Compound & Symmetry & Functional & Mean imaginary part of the interband dielectric function from 800 to 2500 nm \\
\hline
Ta3Ge2 & P4/mbm, No. 127 & ML-r²SCAN & 41.0 \\
Sc2ReB6 & Pbam & ML-r²SCAN & 20.3 \\
GaY6Se3O2 & C2/m, No. 12 & ML-r²SCAN & 16.6 \\
Pd2Zn12Mg5Y8 & P21/m, No. 11 & ML-r²SCAN & 45.6 \\
VSiGa4 & P21/m, No. 11 & ML-r²SCAN & 34.5 \\
SnPt4Sr & P6/mmm, No. 191 & ML-r²SCAN & 38.4 \\
Sn3Zn2Ca2 & C2/m, No. 12 & ML-r²SCAN & 33.0 \\
Bi2SnMg & F-43m, No. 216 & ML-r2SCAN+rVV10 & 12.1 \\
Ga2BaIr4Ni & P4/mmm, No. 123 & ML-r²SCAN & 36.3 \\
NbRh2Ge & I4/mmm, No. 139 & ML-r²SCAN & 30.9 \\
Cu8Ag5Sb5Pd12 & F-43m, No. 216 & ML-r²SCAN & 43.2 \\
Al9Ir2Ca & I41/amd, No. 141 & ML-r²SCAN & 44.2 \\
In12Au7Ba2 & P-6, No. 174 & ML-r²SCAN & 67.6 \\
Ca6SbP2S3 & C2/m, No. 12 & ML-r²SCAN & 2.2 \\
Sc3B3N & P-3m1 & ML-r²SCAN & 18.1 \\
Mo21Nb32Ti8Se3 & P4/m, No. 83 & ML-r²SCAN & 57.2 \\
ScGaSb9Ru & P4/mmm, No. 123 & ML-r²SCAN & 55.2 \\
HfTi2Zn & P4/mmm & ML-r²SCAN & 43.2 \\
Pt2NiIn8 & Immm, No. 71 & ML-r²SCAN & 51.5 \\
Ti10Ta3Se17Br2 & P6/mmm, No. 191 & ML-r²SCAN & 13.0 \\
La2Cr3Ga4Mn & P-4m2 & ML-r²SCAN & 28.0 \\
HfPtAgNi & F-43m & ML-r²SCAN & 31.1 \\
Ga2Pd8B & C2/m, No. 12 & ML-r²SCAN & 36.6 \\
HfNGeCo & F-43m, No. 216 & ML-r²SCAN & 21.2 \\